Predictions of a model fitted to DFT for known or invented materials

With ML-RPBE, we obtain for the AgMn (1 1 0) surface (Fd-3m, #227) a hydrogen adsorption energy calculated with the RPBE functional of -0.13 eV.